# Neural-network predictions (not calculations)

According to ML-HSE06, F substituting for O (F$_{\mathrm{O}}$) in CaPdV$_{2}$O$_{7}$ (space group Imma) (remark: further charges may be stable) has a (+1/0) thermodynamic transition level above the valence band edge of 0.8 eV. According to ML-r2SCAN+rVV10 with HSE06 band edges, the CaWO$_{4}$(112)–CoAl(110) interface has an n-type Schottky barrier height of 1.2 eV. At the ML model of a learned potential level, amorphous Al$_{2}$O$_{3}$-MgO-La$_{2}$O$_{3}$-SiO$_{2}$ (molar ratio 28.4:55.4:6.8:9.5) shows a mass density (ρ) of 3.4 g/cm³. According to ML-r2SCAN, a TaSi$_{2}$/Ga$_{2}$AsP(001) Schottky contact has an interface energy of 1.6 J/m^2. At the ML-r2SCAN+rVV10 level, K$_{2}$PtI$_{6}$ (space group Fm-3m) shows an electron effective mass of 0.3 m₀. According to ML-r2SCAN, La$_{2}$C$_{3}$ (space group Cmcm) has a bulk modulus B of 87 GPa. At the ML-r2SCAN level, BaCo$_{2}$ (space group Fd-3m) (remark: without LO-TO splitting) shows a highest optical phonon frequency at Γ of 240 1/cm. At the ML-r2SCAN with HSE06 band edges level, Mg on Ge's site in MgZnGe2As4 (space group I-4) (in the growth that favours it most) (remark: further charges may be stable) shows an E$_{form}$ (E$_{F}$ at midgap) of 1.1 eV. According to ML-r2SCAN, Ni$_{2}$InSi (space group Fmmm) has a shear modulus of elasticity of 52 GPa. According to ML-HSE06 with spin–orbit coupling, Al0.375Ga0.625As0.625P0.375/Al0.625Ga0.375P on GaP0.875Sb0.125(001) (remark: this method failed a lab check) has a conduction band offset ΔE$_{c}$ (positive if lower in Al$_{0.375}$Ga$_{0.625}$As$_{0.625}$P$_{0.375}$) of -0.3 eV. According to ML-HSE06 with spin–orbit coupling, the InAsP (P fraction 0.75)/HgCdTe (Hg fraction 0.125) interface on a (001) CdSe$_{0.4375}$Te$_{0.5625}$ substrate (remark: this method failed a lab check) has a valence band offset ΔE$_{v}$ (positive if lower in Hg$_{0.125}$Cd$_{0.875}$Te) of -0.1 eV. At the ML-r2SCAN+rVV10 level, Ra$_{5}$Sn$_{2}$As$_{6}$ (space group Pbam) shows an electron effective mass of 0.17 m₀. According to ML-r2SCAN, Sc$_{3}$Te$_{5}$ (space group R-3m) has an ω$_{p}$ of 2.4 eV. At the ML-r2SCAN+rVV10 level, Rb$_{4}$Zn$_{9}$Cu$_{6}$Sb$_{2}$Br$_{34}$ (space group Pbcn) (remark: without LO-TO splitting) shows a highest optical phonon frequency at Γ of 275 1/cm. At the ML-r2SCAN level, amorphous Si$_{0.95}$H$_{0.05}$ (mass density 2.281 g cm⁻³) (remark: a learned potential made the glass) shows a zero-frequency dielectric constant of 16. According to ML-HSE06, a Nb-site vacancy (V$_{\mathrm{Nb}}$) in Ba$_{7}$CuNb$_{16}$O$_{48}$ (space group Pm) (remark: further charges may be stable) has a (0/-1) thermodynamic transition level above the valence band edge of 1.3 eV. At the ML-r2SCAN level, amorphous Hf62Ta32Fe6 oxide (remark: a learned potential made the glass) shows a zero-frequency dielectric constant of 19. At the ML-r2SCAN with HSE06's shift level, amorphous ZrO$_{2}$-Bi$_{2}$O$_{3}$-SrO (molar ratio 71.2:13:15.8) (remark: a learned potential made the glass; this method failed a lab check) shows a predicted Tauc gap of 4.0 eV. According to ML-r2SCAN+rVV10, R-3c ZnCO3(10-14) on I-42d AgGaTe2(110) (remark: this method failed a lab check) has a work of separation (WoS) of 0.4 J/m^2. At the ML-r2SCAN+rVV10 level, PtSn3S8 (space group P-3m1) shows an electron effective mass of 0.6 m₀. At the ML model of a dielectric-dependent hybrid with spin–orbit coupling level, the β-LuGaO$_{3}$/β-(Al$_{0.125}$Ga$_{0.875}$)$_{2}$O$_{3}$ interface on a (010) β-Al$_{1.5}$Ga$_{0.5}$O$_{3}$ substrate (remark: this method failed a lab check) shows a valence band offset ΔE$_{v}$ (positive if lower in β-Al$_{0.25}$Ga$_{1.75}$O$_{3}$) of 0.4 eV. At the ML-r2SCAN level, Pt with Nb in solid solution (550 K) shows a ΔG$_{seg}$ (bulk → GB) of -0.1 eV. According to ML-r2SCAN, a (010)-oriented surface of V$_{4}$AgAu$_{3}$N$_{12}$O$_{4}$ (space group Cmm2) has a surface energy of 0.2 J/m^2. According to ML-r2SCAN, Ca$_{3}$PtPd$_{3}$Sb$_{2}$ (space group P-62m) has an ω$_{p}$ of 3.6 eV.